According to ML-r²SCAN+rVV10, the calcium oxide (100) (Fm$\bar{3}$m)/V$_{6}$Si$_{5}$(010) (Ibam) interface (remark: this method failed a lab check) has a work of separation of 1.25 J/m².
According to ML-r²SCAN+rVV10, P-4m2 InGaSb2(100) [zincblende (110)] on Pnma Ca3AsN(100) (remark: this method failed a lab check) has a work of separation of 1.07 J/m².
At the ML-r²SCAN+rVV10 level, the lead chloride (001) (Pnma)/zinc sulfide (0001)A (P6$_{3}$mc) [4H polytype] interface (remark: this method failed a lab check) shows a work of separation of 0.55 J/m².
At the ML-r²SCAN+rVV10 level, the calcium sulfide (100) (Fm$\bar{3}$m)/tungsten(110) (Im$\bar{3}$m) interface (remark: this method failed a lab check) shows a work of separation of 1.45 J/m².
At the ML-r²SCAN+rVV10 level, the NdHg(110) (Pm$\bar{3}$m)/AlInN$_{2}$(100) (Pmc2$_{1}$) [wurtzite (11-20)] interface (remark: this method failed a lab check) shows a work of separation of 2.28 J/m².
At the ML-r²SCAN+rVV10 level, Fm-3m RbBr(100) on I4/mmm Sr2TiO4(001) (remark: this method failed a lab check) shows a work of separation of 0.36 J/m².
According to ML-r²SCAN+rVV10, P63/mmc Ho(10-10) on R3m InGaZnO4(11-20) (remark: this method failed a lab check) has a work of separation of 4.03 J/m².
At the ML-r²SCAN+rVV10 level, F-43m BeTe(110) on Pm-3m SrZrO3(110) (remark: this method failed a lab check) shows a work of separation of 1.57 J/m².
At the ML-r²SCAN+rVV10 level, the potassium magnesium fluoride (110) (Pm$\bar{3}$m)/BaAgSb(11$\bar{2}$0) (P6$_{3}$/mmc) interface, fit 3 (remark: this method failed a lab check) shows a work of separation of 0.60 J/m².
At the ML-r²SCAN+rVV10 level, the Sc$_{5}$Ge$_{3}$(0001) (P6$_{3}$/mcm)/RbDyS$_{2}$(0001) (R$\bar{3}$m) interface (remark: this method failed a lab check) shows a work of separation of 0.82 J/m².
According to ML-r²SCAN+rVV10, the RbO(011) (Immm)/copper tantalum selenide (100) (P$\bar{4}$3m) interface (remark: this method failed a lab check) has a work of separation of 0.70 J/m².
At the ML-r²SCAN+rVV10 level, Fd-3m Ge(110) on Fm-3m BaSe(100) (remark: this method failed a lab check) shows a work of separation of 0.48 J/m².
According to ML-r²SCAN+rVV10, the cadmium chloride (0001) (R$\bar{3}$m)/barium hexafluorotitanate (11$\bar{2}$0) (R$\bar{3}$m) interface (remark: this method failed a lab check) has a work of separation of 0.19 J/m².
According to ML-r²SCAN+rVV10, P63/mmc LiO(10-10) on P-4m2 AlGaAs2(001) [zincblende (100)] (remark: this method failed a lab check) has a work of separation of 0.68 J/m².
At the ML-r²SCAN+rVV10 level, P-421c Pd4S(110) on P42/nmc HfO2(001) (remark: this method failed a lab check) shows a work of separation of 1.31 J/m².
According to ML-r²SCAN+rVV10, the niobium arsenide (001) (I4$_{1}$md)/BaHfN$_{2}$(001) (P4/nmm) interface (remark: this method failed a lab check) has a work of separation of 1.50 J/m².
According to ML-r²SCAN+rVV10, the tantalum diboride (10$\bar{1}$2) (P6/mmm)/lanthanum oxide (110) (Ia$\bar{3}$) interface (remark: this method failed a lab check) has a work of separation of 2.10 J/m².
According to ML-r²SCAN+rVV10, the hafnium silicate (100) (I4$_{1}$/amd)/copper aluminum oxide (01$\bar{1}$2) (R$\bar{3}$m) interface (remark: this method failed a lab check) has a work of separation of 1.27 J/m².
At the ML-r²SCAN+rVV10 level, the titanium disilicide (010) (Fddd)/strontium monocarbide (10$\bar{1}$0) (P$\bar{6}$2m) interface (remark: this method failed a lab check) shows a work of separation of 1.64 J/m².
According to ML-r²SCAN+rVV10, the CaZnF$_{4}$(112) (I4$_{1}$/a)/cobalt(II) fluoride (100) (P4$_{2}$/mnm) interface (remark: this method failed a lab check) has a work of separation of 1.23 J/m².
According to ML-r²SCAN+rVV10, the magnesium oxide (100) (Fm$\bar{3}$m)/dizirconium silicide (101) (I4/mcm) interface (remark: this method failed a lab check) has a work of separation of 1.13 J/m².
At the ML-r²SCAN+rVV10 level, the osmium monosilicide (100) (P2$_{1}$3)/YAG(110) (Ia$\bar{3}$d) interface (remark: this method failed a lab check) shows a work of separation of 2.16 J/m².
According to ML-r²SCAN+rVV10, the sodium phosphide (10$\bar{1}$1) (P6$_{3}$/mmc)/platinum(110) (Fm$\bar{3}$m) interface, fit 3 (remark: this method failed a lab check) has a work of separation of 2.65 J/m².
At the ML-r²SCAN+rVV10 level, the manganese selenide (100) (Fm$\bar{3}$m)/Cu$_{3}$Al(001) (Pmmn) interface (remark: this method failed a lab check) shows a work of separation of 1.28 J/m².